Machine-learning estimates, not calculations

ML-estimated HSE06 hybrid DFT run on monoclinic HfO2 (P21/c), W on Hf's site next to W on Hf's site finished: binding energy of the complex for neutral pair from neutral constituents (energy released on pairing) = 0.17 eV
ML-predicted HSE06 hybrid DFT run on 4H-carborundum (P6_3mc, no. 186), complex of Ag incorporated on the Si sublattice and a Si antisite on the C site finished: binding energy of the complex for neutral pair from neutral constituents (energy released on pairing) = 1.4 eV
ML-estimated HSE06 hybrid DFT run on c-elemental silicon, complex of interstitial Cl and interstitial vanadium finished: binding energy of the complex for Cl_i^{0} + vanadium_i^{0} -> (Cl_i-vanadium_i)^{0} (energy released on pairing) = 1.41 eV
ML-estimated HSE06 hybrid DFT run on zincblende gallium monoarsenide (F-43m, no. 216), complex of Mo incorporated on the Ga sublattice and interstitial H finished: binding energy of the complex for Mo_Ga^{+} + H_i^{-} -> (Mo_Ga-H_i)^{0} (energy released on pairing) = 1.09 eV
ML-HSE06 hybrid DFT run on zinc-blende AlAs (F-43m), Ge on Al's site next to a vacancy of As finished: binding energy of the complex for Ge_Al^{+} + V_As^{-} -> (Ge_Al-V_As)^{0} (energy released on pairing) = 1.05 eV
ML-estimated HSE06 hybrid DFT run on alpha-Al2O3 (R-3c), C on Al's site next to Sc on Al's site finished: binding energy of the complex for C_Al^{0} + Sc_Al^{0} -> (C_Al-Sc_Al)^{0} (energy released on pairing) = 0.61 eV
ML-estimated HSE06 hybrid DFT run on beta-gallium sesquioxide (C2/m, no. 12), complex of Ti incorporated on the Ga sublattice and interstitial Li finished: binding energy of the complex for Ti_Ga^{0} + Li_i^{+} -> (Ti_Ga-Li_i)^{+} (energy released on pairing) = 0.03 eV
ML-estimated HSE06 hybrid DFT run on wurtzite aluminium nitride, complex of Ge incorporated on the Al sublattice and Mn incorporated on the Al sublattice finished: binding energy of the complex for Ge_Al^{-} + Mn_Al^{-} -> (Ge_Al-Mn_Al)^{2-} (energy released on pairing) = -0.16 eV
ML-predicted HSE06 hybrid DFT run on cassiterite (tin(IV) oxide), complex of Fe incorporated on the Sn sublattice and interstitial H finished: binding energy of the complex for Fe_Sn^{0} + H_i^{+} -> (Fe_Sn-H_i)^{+} (energy released on pairing) = 0.23 eV
estimated HSE06 hybrid DFT run on bixbyite In2O3 (Ia-3), Sc on In's site next to interstitial O finished: binding energy of the complex for Sc_In^{0} + O_i^{+} -> (Sc_In-O_i)^{+} (energy released on pairing) = 0.54 eV
estimated HSE06 hybrid DFT run on ordered Hf0.5Zr0.5O2 (Pc, no. 7), complex of Ca incorporated on the Zr sublattice and Ge incorporated on the Hf sublattice, modeled as an ordered alloy finished: binding energy of the complex for Ca_Zr^{2-} + Ge_Hf^{0} -> (Ca_Zr-Ge_Hf)^{2-} (energy released on pairing) = 0.35 eV
estimated HSE06 hybrid DFT run on wurtzite gallium mononitride (P6_3mc, no. 186), complex of Y incorporated on the Ga sublattice and interstitial F finished: binding energy of the complex for neutral pair from neutral constituents (energy released on pairing) = 0.71 eV
ML-HSE06 hybrid DFT run on zinc-blende GaSb (F-43m), Sc on Ga's site next to interstitial Be finished: binding energy of the complex for Sc_Ga^{0} + Be_i^{0} -> (Sc_Ga-Be_i)^{0} (energy released on pairing) = 0.25 eV
ML-estimated HSE06 hybrid DFT run on zincblende gallium monophosphide (F-43m, no. 216), complex of Cd incorporated on the Ga sublattice and Y incorporated on the Ga sublattice finished: binding energy of the complex for Cd_Ga^{-} + Y_Ga^{0} + h⁺ -> (Cd_Ga-Y_Ga)^{0} (energy released on pairing) = 0.11 eV
ML-predicted HSE06 hybrid DFT run on zincblende cadmium(II) telluride, complex of Cl incorporated on the Te sublattice and Si incorporated on the Cd sublattice finished: binding energy of the complex for Cl_Te^{+} + Si_Cd^{0} -> (Cl_Te-Si_Cd)^{+} (energy released on pairing) = 0.66 eV
ML-estimated HSE06 hybrid DFT run on hexagonal La2O3 (P-3m1), Cd on La's site next to interstitial N finished: binding energy of the complex for Cd_La^{-} + N_i^{5+} -> (Cd_La-N_i)^{4+} (energy released on pairing) = 1.87 eV
ML-estimated HSE06 hybrid DFT run on C (carbon) (Fd-3m, no. 227), complex of Br at a substitutional site and O at a substitutional site finished: binding energy of the complex for EF at the CBM (energy released on pairing) = 4.92 eV
ML-predicted HSE06 hybrid DFT run on m-zirconium(IV) oxide, complex of Cl incorporated on the O sublattice and Hf incorporated on the Zr sublattice finished: binding energy of the complex for EF at midgap (energy released on pairing) = 0 eV
ML-estimated HSE06 hybrid DFT run on zircon-type hafnium(IV) silicate, complex of Br incorporated on the O sublattice and P incorporated on the Hf sublattice finished: binding energy of the complex for Br_O^{+} + P_Hf^{-} -> (Br_O-P_Hf)^{0} (energy released on pairing) = 1.66 eV
ML-predicted HSE06 hybrid DFT run on InGaZnO4 (indium gallium zinc oxide) (P2/m, no. 10), complex of Ag incorporated on the In sublattice and P incorporated on the Ga sublattice, modeled as an ordered alloy finished: binding energy of the complex for Ag_In^{0} + P_Ga^{2+} -> (Ag_In-P_Ga)^{2+} (energy released on pairing) = 0.32 eV
ML-estimated HSE06 hybrid DFT run on 2H-tungsten(IV) sulfide, complex of interstitial F and interstitial O finished: binding energy of the complex for F_i^{-} + O_i^{0} -> (F_i-O_i)^{-} (energy released on pairing) = 0.37 eV
ML-estimated HSE06 hybrid DFT run on ceria (ceric oxide) (Fm-3m, no. 225), complex of Al incorporated on the Ce sublattice and interstitial F finished: binding energy of the complex for EF at midgap (energy released on pairing) = 0.47 eV
ML-predicted HSE06 hybrid DFT run on rhombohedral perovskite lanthanum aluminium oxide, complex of In incorporated on the Al sublattice and Zr incorporated on the La sublattice finished: binding energy of the complex for In_Al^{0} + Zr_La^{0} -> (In_Al-Zr_La)^{0} (energy released on pairing) = 0.23 eV
ML-predicted HSE06 hybrid DFT run on 2H-moly disulfide, complex of La incorporated on the Mo sublattice and interstitial Cl finished: binding energy of the complex for La_Mo^{0} + Cl_i^{+} -> (La_Mo-Cl_i)^{+} (energy released on pairing) = 0.78 eV
ML-estimated HSE06 hybrid DFT run on C-type scandium sesquioxide, complex of Ga incorporated on the Sc sublattice and N incorporated on the O sublattice finished: binding energy of the complex for Ga_Sc^{0} + N_O^{4+} -> (Ga_Sc-N_O)^{4+} (energy released on pairing) = 1.02 eV
estimated HSE06 hybrid DFT run on diamond-cubic germanium, complex of S at a substitutional site and the Ge self-interstitial finished: binding energy of the complex for neutral pair from neutral constituents (energy released on pairing) = 1.35 eV
ML-HSE06 hybrid DFT run on low quartz (silicon(IV) oxide), complex of Ga incorporated on the Si sublattice and Sn incorporated on the Si sublattice finished: binding energy of the complex for Ga_Si^{0} + Sn_Si^{0} -> (Ga_Si-Sn_Si)^{0} (energy released on pairing) = 0.15 eV